Machine-learning estimates, not calculations

Formula & Space group & Case & Functional & Remark & Transition level above valence band (0/-2) [eV] \\
\hline
hafnium dioxide & Pca21 & indium replacing hafnium paired with an interstitial lithium atom (In(Hf)–Li(i)) & surrogate HSE & shallow levels aren't counted & 5.63 \\